A fitted model's guesses for possibly hypothetical materials.

* TaMoN on CdZnTe2(001): ML-r2SCAN with HSE06 band edges (remark: this method failed a lab check) Ec − EF at the interface 0.7 eV
* Si(111) covered by NbCrN, with segregated Al: ML-r2SCAN with HSE06 band edges (remark: this method failed a lab check) Ec − EF at the interface 0.5 eV
* AlGaAs2(001) covered by CuAl2: ML-r2SCAN with HSE06 band edges (remark: this method failed a lab check) Ec − EF at the interface 0.9 eV
* BAs(001) covered by LaIr2: ML-r2SCAN with HSE06 band edges (remark: this method failed a lab check) Ec − EF at the interface 1.3 eV
* CoSi2 on F-terminated diamond(110): ML-r2SCAN with HSE06 band edges (remark: this method failed a lab check) Ec − EF at the interface 1.1 eV
* V3Ir on β-Ga2O3(-201): ML-r2SCAN with HSE06 band edges (remark: this method failed a lab check) Ec − EF at the interface -0.1 eV
* ZnS(001) covered by PdPb2: ML-r2SCAN with HSE06 band edges (remark: this method failed a lab check) Ec − EF at the interface 1.6 eV
* GaN(000-1) covered by ZrB2: ML-r2SCAN with HSE06 band edges (remark: this method failed a lab check) Ec − EF at the interface -0.1 eV
* GaP(100) covered by CrB: ML-r2SCAN with HSE06 band edges (remark: this method failed a lab check) Ec − EF at the interface 1.1 eV
* AlAs(001) covered by BaSi: ML-r2SCAN with HSE06 band edges (remark: this method failed a lab check) Ec − EF at the interface 0.7 eV
* O-terminated diamond(100) covered by MoB: ML-r2SCAN with HSE06 band edges (remark: this method failed a lab check) Ec − EF at the interface 3.4 eV
* Si(100) covered by IrGa, with segregated Cl: ML-r2SCAN with HSE06 band edges (remark: this method failed a lab check) Ec − EF at the interface 0.6 eV
* ZnO(10-10) covered by RhPb2: ML-r2SCAN with HSE06 band edges (remark: this method failed a lab check) Ec − EF at the interface 0.0 eV
* GaN(000-1) covered by Sn: ML-r2SCAN with HSE06 band edges (remark: this method failed a lab check) Ec − EF at the interface 1.1 eV
* 3C-SiC(100) covered by Yb3Ge5: ML-r2SCAN with HSE06 band edges (remark: this method failed a lab check) Ec − EF at the interface 0.3 eV
* FeAl on 3C-SiC(001): ML-r2SCAN with HSE06 band edges (remark: this method failed a lab check) Ec − EF at the interface 0.4 eV
* Mo3Os on GaN(10-10): ML-r2SCAN with HSE06 band edges (remark: this method failed a lab check) Ec − EF at the interface 1.0 eV
* Pt3In on CdZnTe2(001): ML-r2SCAN with HSE06 band edges (remark: this method failed a lab check) Ec − EF at the interface 0.7 eV
* AlP(001) covered by ZrRu: ML-r2SCAN with HSE06 band edges (remark: this method failed a lab check) Ec − EF at the interface 0.5 eV
* AlGaN2(000-1) covered by ScCu: ML-r2SCAN with HSE06 band edges (remark: this method failed a lab check) Ec − EF at the interface 1.2 eV
* GaN(10-10) covered by NiSb2: ML-r2SCAN with HSE06 band edges (remark: this method failed a lab check) Ec − EF at the interface 1.1 eV
* Si(110) covered by AuAl2: ML-r2SCAN with HSE06 band edges (remark: this method failed a lab check) Ec − EF at the interface 0.7 eV
* β-Ga2O3(100) covered by Ru2Si: ML-r2SCAN with HSE06 band edges (remark: this method failed a lab check) Ec − EF at the interface 0.4 eV
* β-Ga2O3(-201) covered by NbCr2: ML-r2SCAN with HSE06 band edges (remark: this method failed a lab check) Ec − EF at the interface -0.1 eV
* AlN(000-1) covered by MgAu: ML-r2SCAN with HSE06 band edges (remark: this method failed a lab check) Ec − EF at the interface 2.5 eV
* InAs(100) covered by PdH: ML-r2SCAN with HSE06 band edges (remark: this method failed a lab check) Ec − EF at the interface -0.4 eV
* ScPt on Ge(111): ML-r2SCAN with HSE06 band edges (remark: this method failed a lab check) Ec − EF at the interface 0.4 eV
* 3C-SiC(100) covered by Ti3AlC2: ML-r2SCAN with HSE06 band edges (remark: this method failed a lab check) Ec − EF at the interface 0.2 eV
* c-BN(001) covered by Hf2Pd: ML-r2SCAN with HSE06 band edges (remark: this method failed a lab check) Ec − EF at the interface 3.0 eV
* O-terminated diamond(111) covered by V3Sn: ML-r2SCAN with HSE06 band edges (remark: this method failed a lab check) Ec − EF at the interface 3.2 eV
* ScGa3 on InP(001): ML-r2SCAN with HSE06 band edges (remark: this method failed a lab check) Ec − EF at the interface 0.1 eV
* Ga2AsSb(110) covered by LaC2: ML-r2SCAN with HSE06 band edges (remark: this method failed a lab check) Ec − EF at the interface 0.0 eV